## Cr2GeSb4O13 in Cc
ML-r2SCAN+U results
elastic modulus c13: 82 GPa

## V4Cr3Mo9N17 in Cm
ML-r2SCAN results
Debye temperature from the mean lattice vibrational frequency: 786 K

## Na16Zr7TiS24 in Cc
ML-r2SCAN results
electron polaron mass: 5 m_0

## NaTaO2 in P63/mmc
ML-r2SCAN results
ωLO,max: 681 cm⁻¹

## TlMnIO6 in P312
ML-r2SCAN shifted to the HSE06 gap results
direct optical absorption onset E_onset at 10 μm⁻¹: 3.3 eV

## Ti2MoPd3 in R-3m
ML-r2SCAN results
ρ_calc: 9 g cm⁻³

## Sr3Ru4Ge4 in I-43m
ML-r2SCAN results
bulk modulus under hydrostatic loading: 107 GPa

## YGaIrO6 in P-31c
ML-r2SCAN results
magnetic moment: 0.00 μB/atom

## EuMg2Sc9Si4 in P6/mmm
ML-r2SCAN results
elastic modulus c33: 121 GPa

## TlCdF4 in P21/c
ML-r2SCAN+U shifted to the HSE06 gap results
direct optical absorption onset E_onset at 1 μm⁻¹: 3.5 eV

## BaSnZrO6 in P-31c
ML-r2SCAN shifted to the HSE06 gap results
direct optical absorption onset E_onset at 10 μm⁻¹: 4.5 eV

## SnCrF4 in C2/c
ML-r2SCAN+U results
separation of the two highest valence bands in the VBM spin channel: 0.08 eV

## Ba2CaB2Pd3 in Pmmm
ML-r2SCAN results
R at λ = 450 nm: 39 %

## Te3H4As4Na2O7 in C2/c
ML-r2SCAN + spin-orbit coupling results
valence-band spin-splitting energy: 0.0 meV

## Sr3Sn3Ir3RuPt2 in F-43m
ML-r2SCAN results
remark: probably metallic, and in good metals electrons carry most of the heat
minimum lattice thermal conductivity: 0.58 W/(m·K)

## LaRu2Ni2 in I4/mmm
ML-r2SCAN results
absorption cross section per unit volume of a small sphere in water from 400 to 700 nm: 10 μm²/μm³